Estimates for ideal, clean interfaces

Formula & Method & Remark & Work of separation [J/m2] \\
\hline
Ti-terminated Ti$_{2}$GaC(0001) covered by TiN(001) & ML-r2SCAN+rVV10 & this method has passed no lab check, and failed one on pairs that react & 3 \\
Im-3m V(100) on P21/c Co2Al9(001) & ML-r2SCAN+rVV10 & - & 4.4 \\
corundum-structured Al$_{2}$O$_{3}$(11−20) covered by Ba(110) & ML-r2SCAN+rVV10 & this method failed a lab check: a work of adhesion's change between two substrates & 1.3 \\
cubic Ir(111)/cubic CuI(110) interface & ML-r2SCAN+rVV10 & this method failed a lab check: work of separation & 1.4 \\